Output of a DFT surrogate for real and hypothetical materials:

formula, space group, system, theory, mean electron effective mass [electron masses]
Ga2ZnSrS5, Pna2_1, carriers: electrons, "ML-HSE06 with spin-orbit coupling where it matters, over all directions", 0.37
Y3NdTe6, P2_1/m, -, ML-r²SCAN, 0.59